Surrogate-model predictions

Q: What does ML-predicted r²SCAN+rVV10 give for a film of TbZn(110) [Pm-3m] on ZrSi2(001) [Cmcm]?
A: The work per unit area to separate the interface into two free surfaces is 2.6 J m⁻².

Q: What does ML-predicted r²SCAN+rVV10 give for a film of Ta(110) [Im-3m] on GaAs(111)B [F-43m] (remark: this method failed a lab check: work of separation)?
A: The work per unit area to separate the interface into two free surfaces is 3.1 J m⁻².